Estimates for ideal, clean interfaces

{"formula": "cubic La₂O₃(110)/tetragonal AlInP₂(112) [zincblende (110)] stack", "xc": "ML-estimated r2SCAN+rVV10", "interface separation energy [J m-2]": 1.36}
{"formula": "cubic La(111)/cubic YH₂(111) stack", "xc": "ML-estimated r2SCAN+rVV10", "interface separation energy [J m-2]": 1.81}
{"formula": "P4/mmm NbRu(101) on Cmcm Hf3AlN(010)", "xc": "ML-estimated r2SCAN+rVV10", "interface separation energy [J m-2]": 4.52}
{"formula": "Fm-3m Cu(110) on R-3m RbErO2(0001)", "xc": "ML-estimated r2SCAN+rVV10", "remark": "this method failed a lab check: work of separation", "interface separation energy [J m-2]": 0.38}